Approximate values from a learned model for possibly hypothetical materials:

When amorphous 52.8La₂O₃-37.4SiO₂-9.8Nb₂O₅ (mol%) is calculated with ML-r²SCAN with HSE06's shift (remark: a learned potential made the glass; this method failed a lab check), the estimated optical band gap Eg from the Tauc plot is 4.89 eV.
We ran ML-r²SCAN with HSE06's shift on amorphous 94.7HfO₂-3.2Ta₂O₅-2.1La₂O₃ (mol%) (remark: a learned potential made the glass; this method failed a lab check) and found that its estimated optical band gap Eg from the Tauc plot is 5.25 eV.
When a-As₄₇Ge₂₂Te₃₁ is calculated with ML-r²SCAN with HSE06's shift (remark: a learned potential made the glass; this method failed a lab check), the estimated optical band gap Eg from the Tauc plot is 0.63 eV.
When amorphous As29Si17Sb21Te33 is calculated with ML-r²SCAN with HSE06's shift (remark: a learned potential made the glass; this method failed a lab check), the estimated optical band gap Eg from the Tauc plot is 0.68 eV.
We ran ML-r²SCAN with HSE06's shift on amorphous 41PbO-39TiO₂-20SiO₂ (mol%) (remark: a learned potential made the glass; this method failed a lab check) and found that its estimated optical band gap Eg from the Tauc plot is 3.79 eV.
We ran ML-r²SCAN with HSE06's shift on amorphous 95.3SiO₂-4.7Al₂O₃ (mol%) (remark: a learned potential made the glass; this method failed a lab check) and found that its estimated optical band gap Eg from the Tauc plot is 7.53 eV.
We ran ML-r²SCAN with HSE06's shift on amorphous Hf53B47 oxynitride with 27% N (remark: a learned potential made the glass; this method failed a lab check) and found that its estimated optical band gap Eg from the Tauc plot is 4.21 eV.
When amorphous 66.3HfO₂-19.3ZrO₂-7Al₂O₃-7.5SiO₂ (mol%) is calculated with ML-r²SCAN with HSE06's shift (remark: a learned potential made the glass; this method failed a lab check), the estimated optical band gap Eg from the Tauc plot is 5.43 eV.
We ran ML-r²SCAN with HSE06's shift on amorphous Ti82P11Ni7 oxide (remark: a learned potential made the glass; this method failed a lab check) and found that its estimated optical band gap Eg from the Tauc plot is 4.02 eV.
We ran ML-r²SCAN with HSE06's shift on a-Si₀.₆Al₀.₄O₀.₇₂N₀.₇₂ (remark: a learned potential made the glass; this method failed a lab check) and found that its estimated optical band gap Eg from the Tauc plot is 5.10 eV.
We ran ML-r²SCAN with HSE06's shift on a-As₁₆Sb₄₄Te₄₀ (remark: a learned potential made the glass; this method failed a lab check) and found that its estimated optical band gap Eg from the Tauc plot is 0.45 eV.
We ran ML-r²SCAN with HSE06's shift on a-Hf₀.₅₄Si₀.₃Al₀.₁₆ON₀.₆₁₃ (remark: a learned potential made the glass; this method failed a lab check) and found that its estimated optical band gap Eg from the Tauc plot is 3.96 eV.
When a-Al₀.₅₁Si₀.₄₉O₀.₈₀₁N₀.₆₂₉ is calculated with ML-r²SCAN with HSE06's shift (remark: a learned potential made the glass; this method failed a lab check), the estimated optical band gap Eg from the Tauc plot is 5.07 eV.
We ran ML-r²SCAN with HSE06's shift on amorphous 62.7SnO₂-29.2SiO₂-8.1In₂O₃ (mol%) (remark: a learned potential made the glass; this method failed a lab check) and found that its estimated optical band gap Eg from the Tauc plot is 2.85 eV.
When amorphous Ti83Zn12Co5 oxide is calculated with ML-r²SCAN with HSE06's shift (remark: a learned potential made the glass; this method failed a lab check), the estimated optical band gap Eg from the Tauc plot is 3.97 eV.
When a-Al₀.₉₂P₀.₀₈O₀.₂₁₄N₀.₉₁₁ is calculated with ML-r²SCAN with HSE06's shift (remark: a learned potential made the glass; this method failed a lab check), the estimated optical band gap Eg from the Tauc plot is 4.05 eV.
We ran ML-r²SCAN with HSE06's shift on amorphous 90.1SiO₂-9.9K₂O (mol%) (remark: a learned potential made the glass; this method failed a lab check) and found that its estimated optical band gap Eg from the Tauc plot is 6.79 eV.
We ran ML-r²SCAN with HSE06's shift on amorphous 78.7TiO₂-9.3Y₂O₃-7.7MgO-4.4ZrO₂ (mol%) (remark: a learned potential made the glass; this method failed a lab check) and found that its estimated optical band gap Eg from the Tauc plot is 4.17 eV.
When a-NbO₂.₂₁₂N₀.₁₉₂ is calculated with ML-r²SCAN with HSE06's shift (remark: a learned potential made the glass; this method failed a lab check), the estimated optical band gap Eg from the Tauc plot is 3.75 eV.
When amorphous 63.2HfO₂-20.7ZrO₂-12.4SiO₂-3.6Ta₂O₅ (mol%) is calculated with ML-r²SCAN with HSE06's shift (remark: a learned potential made the glass; this method failed a lab check), the estimated optical band gap Eg from the Tauc plot is 5.21 eV.
We ran ML-r²SCAN with HSE06's shift on amorphous 65.1CaO-9.5In₂O₃-8.9Al₂O₃-16.6ZnO (mol%) (remark: a learned potential made the glass; this method failed a lab check) and found that its estimated optical band gap Eg from the Tauc plot is 3.56 eV.
When amorphous 65TeO₂-25GeO₂-10SiO₂ (mol%) is calculated with ML-r²SCAN with HSE06's shift (remark: a learned potential made the glass; this method failed a lab check), the estimated optical band gap Eg from the Tauc plot is 3.79 eV.
When amorphous 92HfO₂-5TeO₂-3GeO₂ (mol%) is calculated with ML-r²SCAN with HSE06's shift (remark: a learned potential made the glass; this method failed a lab check), the estimated optical band gap Eg from the Tauc plot is 4.91 eV.
When amorphous Mo79Y21 oxynitride with 23% N is calculated with ML-r²SCAN with HSE06's shift (remark: a learned potential made the glass; this method failed a lab check), the estimated optical band gap Eg from the Tauc plot is 3.38 eV.
We ran ML-r²SCAN with HSE06's shift on amorphous 37.8B₂O₃-30.3Al₂O₃-31.9SiO₂ (mol%) (remark: a learned potential made the glass; this method failed a lab check) and found that its estimated optical band gap Eg from the Tauc plot is 6.97 eV.
We ran ML-r²SCAN with HSE06's shift on amorphous 39.3TeO₂-15.6Ta₂O₅-27.7TiO₂-17.3ZrO₂ (mol%) (remark: a learned potential made the glass; this method failed a lab check) and found that its estimated optical band gap Eg from the Tauc plot is 3.94 eV.
We ran ML-r²SCAN with HSE06's shift on amorphous K44Mg39P17 oxide (remark: a learned potential made the glass; this method failed a lab check) and found that its estimated optical band gap Eg from the Tauc plot is 4.55 eV.
When a-Si₀.₄₁Al₀.₂₅B₀.₂₃Ca₀.₁₁O₁.₀₂₃N₀.₄₁₈ is calculated with ML-r²SCAN with HSE06's shift (remark: a learned potential made the glass; this method failed a lab check), the estimated optical band gap Eg from the Tauc plot is 5.47 eV.
When amorphous Ni58Ti23Bi19 oxide is calculated with ML-r²SCAN with HSE06's shift (remark: a learned potential made the glass; this method failed a lab check), the estimated optical band gap Eg from the Tauc plot is 3.67 eV.
When amorphous 68SnO₂-28.9SiO₂-3.1Ga₂O₃ (mol%) is calculated with ML-r²SCAN with HSE06's shift (remark: a learned potential made the glass; this method failed a lab check), the estimated optical band gap Eg from the Tauc plot is 2.91 eV.
We ran ML-r²SCAN with HSE06's shift on amorphous Ge37Te47Se16 (remark: a learned potential made the glass; this method failed a lab check) and found that its estimated optical band gap Eg from the Tauc plot is 0.58 eV.
When a-Ge₅₀P₁₂Te₃₈ is calculated with ML-r²SCAN with HSE06's shift (remark: a learned potential made the glass; this method failed a lab check), the estimated optical band gap Eg from the Tauc plot is 0.30 eV.